Estimates for ideal, clean interfaces

{"compound": "P63/mmc Ti2GaN(0001)/Cmcm BaPd(111) junction", "method": "estimated r²SCAN+rVV10", "work of separation [J/m²]": 2.66}
{"compound": "Fm-3m Yb(111)/Pm-3n Mo3Ge(110) junction", "method": "estimated r²SCAN+rVV10", "work of separation [J/m²]": 2.68}
{"compound": "Pnma SnSe(100)/R-3m RbLuSe2(11-20) junction", "method": "estimated r²SCAN+rVV10", "work of separation [J/m²]": 0.43}
{"compound": "Cmcm ZrSi2(021)/P63/mmc Tc(10-10) junction", "method": "estimated r²SCAN+rVV10", "work of separation [J/m²]": 3.95}
{"compound": "Cmcm ZrGe2(001) on Fm-3m DyH2(110)", "method": "estimated r²SCAN+rVV10", "work of separation [J/m²]": 1.6}
{"compound": "C2/m Sr2Ru3O10(10-1) on P4/nmm Bi2OS2(001)", "method": "estimated r²SCAN+rVV10", "remark": "this method failed a lab check: work of separation", "work of separation [J/m²]": 0.85}
{"compound": "P-3m1 Ag2F(01-11)/F-43m SiGe(110) junction", "method": "estimated r²SCAN+rVV10", "remark": "this method failed a lab check: work of separation", "work of separation [J/m²]": 1.83}
{"compound": "R-3m KErTe2(10-11)/Pnma BaI2(101) junction", "method": "estimated r²SCAN+rVV10", "work of separation [J/m²]": 0.48}
{"compound": "Pm-3m TiIr3(100) on P4mm BaTiO3(110)", "method": "estimated r²SCAN+rVV10", "remark": "this method failed a lab check: work of separation", "work of separation [J/m²]": 2}
{"compound": "P42/mnm IrO2(100)/Pnma Pd3B(001) junction", "method": "estimated r²SCAN+rVV10", "work of separation [J/m²]": 2.43}
{"compound": "W(110) on top of IrO2(101) (rutile type)", "method": "estimated r²SCAN+rVV10", "remark": "this method has passed no lab check, and failed one on pairs that react", "work of separation [J/m²]": 5.03}
{"compound": "P4/nmm PrOBr(001)/Pm-3m SrTiO3(100) junction", "method": "estimated r²SCAN+rVV10", "work of separation [J/m²]": 0.4}
{"compound": "P3121 GaPO4(0001) on I-42d SiO2(101)", "method": "estimated r²SCAN+rVV10", "work of separation [J/m²]": 2.96}
{"compound": "Pm-3m LaCd(100)/I41md TaP(001) junction", "method": "estimated r²SCAN+rVV10", "work of separation [J/m²]": 2.94}
{"compound": "C2/m Sr2Ru3O10(10-1) on P21/c Ca3WO6(001)", "method": "estimated r²SCAN+rVV10", "remark": "this method failed a lab check: work of separation", "work of separation [J/m²]": 1.63}
{"compound": "Pm-3m ScAl3(111)/P6/mmm YB2(10-10) junction", "method": "estimated r²SCAN+rVV10", "work of separation [J/m²]": 3.63}
{"compound": "C2/c BiVO4(010) on Fm-3m Cs2ZrCl6(110)", "method": "estimated r²SCAN+rVV10", "work of separation [J/m²]": 0.25}
{"compound": "Ba(110) on top of YAlO3(010) (orthorhombic perovskite type)", "method": "estimated r²SCAN+rVV10", "remark": "this method failed a lab check: a work of adhesion's change between two substrates", "work of separation [J/m²]": 2.26}
{"compound": "Pm-3m ScPd3(111)/P6/mmm YCo5(0001) junction", "method": "estimated r²SCAN+rVV10", "work of separation [J/m²]": 3.79}
{"compound": "Fd-3m ZrW2(111) on Fm-3m HoS(100)", "method": "estimated r²SCAN+rVV10", "work of separation [J/m²]": 2.46}
{"compound": "C2/m MnPS3(001)/P21/c Ba2TiO4(010) junction", "method": "estimated r²SCAN+rVV10", "work of separation [J/m²]": 0.34}
{"compound": "Fd-3m LuIr2(110)/P6/mmm BaAg5(11-21) junction", "method": "estimated r²SCAN+rVV10", "work of separation [J/m²]": 2.73}
{"compound": "Ga(010) on NiSi(011) (MnP structure)", "method": "estimated r²SCAN+rVV10", "remark": "this method has passed no lab check, and failed one on pairs that react", "work of separation [J/m²]": 2.23}
{"compound": "Li(110) on top of Ta2Si(112) (CuAl2 type)", "method": "estimated r²SCAN+rVV10", "remark": "this method has passed no lab check, and failed one on pairs that react", "work of separation [J/m²]": 2.12}
{"compound": "P42/nmc Nb4O5(201)/I4/mmm In(101) junction", "method": "estimated r²SCAN+rVV10", "work of separation [J/m²]": 1.29}
{"compound": "Pd(111) on top of VSi2(11−21) (C40 type)", "method": "estimated r²SCAN+rVV10", "remark": "this method has passed no lab check, and failed one on pairs that react", "work of separation [J/m²]": 4.37}
{"compound": "I4/m Nb4N5(100)/P63mc CdS(10-10) junction", "method": "estimated r²SCAN+rVV10", "remark": "this method failed a lab check: work of separation", "work of separation [J/m²]": 1.4}
{"compound": "Fd-3m LaRh2(100)/Fm-3m SrTe(100) junction", "method": "estimated r²SCAN+rVV10", "remark": "this method failed a lab check: work of separation", "work of separation [J/m²]": 1.15}
{"compound": "P-62m SrAs(10-10)/P4/nmm CaHI(001) junction", "method": "estimated r²SCAN+rVV10", "work of separation [J/m²]": 0.33}
{"compound": "P4/mmm TiAlN2(001) [rock salt (100)]/P63/mmc TaS2(0001) junction", "method": "estimated r²SCAN+rVV10", "work of separation [J/m²]": 2.32}
{"compound": "P63/mmc Sr(0001) on I-42d CdSnAs2(110)", "method": "estimated r²SCAN+rVV10", "remark": "this method failed a lab check: work of separation", "work of separation [J/m²]": 1.61}
{"compound": "Pm-3n Nb3Te(111)/P63/mmc Ru(0001) junction", "method": "estimated r²SCAN+rVV10", "work of separation [J/m²]": 4.52}